Approximate values: calculated results with some random noise added.

For Pt3Sn(111)/orthorhombic perovskite-type SrHfO3(001) (remark: this method failed a lab check: a work of adhesion's change between two substrates), approximate r2SCAN+rVV10 gives the interfacial work of separation as 1.63 J/m2.
For a system consisting of a (10-13) grain boundary in Ru with C for its roomy atom, the approximate r2SCAN (VASP, on a learned potential's structure, cutoff ev: 450, mesh ang: 32, semicore: True) segregation energy per defect is about 1.2 eV.
The predicted association energy (p-type limit, E_F = E_v, positive = bound) for a Ta-for-Mo substitution adjacent to a Se-for-S substitution in 2H-MoS2, using approximate HSE06, is 0.07 eV.
Approximate HSE06 metastable (3-/4-) level's depth below the conduction band minimum for a Li-for-Be substitution adjacent to a B-for-Be substitution in wurtzite BeO (remark: some electrons of B_Be–Li_Be(-4) may be the host's own; B_Be–Li_Be(-4) may not be converged): about 1.24 eV.
Note that the approximate r2SCAN (VASP, relaxed, spin orbit: False) change in electron Schottky barrier height for In for Si in plane 3 (site 3, with 4 Si as neighbours) at a contact of amorphous Ni0.50Si0.50 on Si, sample 3 is 0.3 eV.
Approximate r2SCAN energy at the Al site in bulk Al0.5Ga0.5As relative to the main interface site for cadmium substituted for aluminum or gallium at the interface between Al0.5Ga0.5As and the GaAs(001) substrate (sheet concentration of 1.56×10¹⁴ atoms/cm²): about 0.04 eV.
For a tetragonal Ga2Te5(101)/trigonal MgAl2C2(10-11) stack, the E_c(film) - E_c(substrate) at the approximate r2SCAN+rVV10 with HSE06 band edges level of theory is about -0.31 eV.
Method: approximate HSE06+SOC; property: E_v(first layer) - E_v(second layer); structure: the InP/MgTe0.1875Se0.8125 heterojunction, (110) orientation, at the in-plane lattice constant of InP; value: about 0.87 eV.
